{"formula": "BaCuPtInPb(112) surface", "sg": "P4/nmm", "xc": "ML-RPBE", "adsorption energy of atomic oxygen at the GGA-RPBE level [eV]": 0.0}
{"formula": "CuCoIrSe4", "sg": "Imma", "case": "(101) surface", "xc": "ML-r2SCAN meta-GGA", "DFT-r2SCAN OH adsorption energy [eV]": 0.0}
{"formula": "Ba4Sb3(310) surface", "sg": "I-43d", "xc": "ML-RPBE", "adsorption energy of atomic hydrogen at the GGA-RPBE level [eV]": 0.1}
{"formula": "Pt2Si3(10-10) surface", "sg": "P6_3/mmc", "xc": "ML-RPBE", "CO adsorption energy using the revised PBE functional of Hammer, Hansen and Nørskov [eV]": -0.5}
{"formula": "Nb4Al4PtS3O9(100) surface", "sg": "P2_1/c", "xc": "an ML model of the study of adsorption in HSE06+D4 (starting from r2SCAN's structures)", "energy of adsorption of CO from the D4-corrected HSE06 hybrid functional [eV]": -1.1}
{"formula": "La3ScMg2(132) surface", "sg": "Cmmm", "xc": "ML-RPBE", "adsorption energy of atomic hydrogen at the GGA-RPBE level [eV]": -0.8}
{"formula": "Fe5Ga2Si(100) surface", "sg": "I4/mmm", "xc": "ML-RPBE", "adsorption energy of atomic oxygen at the GGA-RPBE level [eV]": -0.5}
{"formula": "WS2(0001) surface", "sg": "P6_3/mmc", "xc": "an ML model of the study of adsorption in HSE06+D4 (starting from r2SCAN+rVV10's structures)", "energy of adsorption of CO from the D4-corrected HSE06 hybrid functional [eV]": -0.1}
{"formula": "YAgAu3(100) surface", "sg": "P2_1/m", "xc": "ML-RPBE", "adsorption energy of atomic hydrogen at the GGA-RPBE level [eV]": 0.1}
{"formula": "W14Os3Ga15(12-32) surface", "sg": "R3", "xc": "ML-RPBE", "adsorption energy of atomic nitrogen at the GGA-RPBE level [eV]": -1.0}
{"formula": "Pt3Ag(111) surface", "sg": "P4/nmm", "xc": "ML-r2SCAN meta-GGA", "DFT-r2SCAN NH3 adsorption energy [eV]": -1.1}
{"formula": "TiRe", "sg": "Cmmm", "case": "(201) surface", "xc": "an ML model of the study of adsorption in HSE06 (starting from r2SCAN's structures)", "HSE06 adsorption energy of H [eV]": -1.3}